Hf2Ag2InBi in I-42d / ML-DFT (r2SCAN) / electron mass (in the ab plane): 0.4 m_e